Surrogate-model predictions

β-BeO2H2 (011) covered by hexagonal sodium antimonide (0001)
functional: ML-estimated r²SCAN+rVV10
work of separation (WoS): 0.55 J/m^2

P-6m2 TaN(10-10) on P63/mmc BaNiO3(10-10)
functional: ML-estimated r²SCAN+rVV10
remark: this method failed a lab check: work of separation
work of separation (WoS): 0.47 J/m^2

Pm-3m K3OI(100) on I41/a CaMoO4(001)
functional: ML-estimated r²SCAN+rVV10
work of separation (WoS): 1.18 J/m^2

tetragonal Si3Ge (110) [diamond structure (100)] covered by tetragonal Pd4Se (110)
functional: ML-estimated r²SCAN+rVV10
remark: this method failed a lab check: work of separation
work of separation (WoS): 3.83 J/m^2

P4/mmm NbRu(101) on P63/mmc NbSe2(0001)
functional: ML-estimated r²SCAN+rVV10
work of separation (WoS): 2.53 J/m^2

orthorhombic AlInN2 (010) [wurtzite (10-10)] covered by hexagonal Zr5Ge3 (10-10)
functional: ML-estimated r²SCAN+rVV10
remark: this method failed a lab check: work of separation
work of separation (WoS): 3.13 J/m^2

orthorhombic germanium selenide (100) covered by orthorhombic Nb2B3 (111)
functional: ML-estimated r²SCAN+rVV10
remark: this method failed a lab check: work of separation
work of separation (WoS): 1.45 J/m^2

B2 YAg (111) covered by tetragonal niobium phosphide (101)
functional: ML-estimated r²SCAN+rVV10
work of separation (WoS): 3.07 J/m^2

I4/mcm Ta2B(101) on P63mc AlN(10-10)
functional: ML-estimated r²SCAN+rVV10
remark: this method failed a lab check: work of separation
work of separation (WoS): 2.71 J/m^2

hexagonal Pd2Ge (10-10) covered by orthorhombic palladium monogermanide (111)
functional: ML-estimated r²SCAN+rVV10
work of separation (WoS): 2.87 J/m^2

P6/mmm LaZn5(0001) on P6/mmm CoSn(0001)
functional: ML-estimated r²SCAN+rVV10
work of separation (WoS): 3.29 J/m^2

orthorhombic antimony selenide (101) covered by hexagonal Zr5Al3C (10-10)
functional: ML-estimated r²SCAN+rVV10
remark: this method failed a lab check: work of separation
work of separation (WoS): 2.23 J/m^2